At the ML-r2SCAN+rVV10 level, Zr2SbAs2 (2L) (remark: this method failed a lab check) shows a work of separation of 0.420 J/m².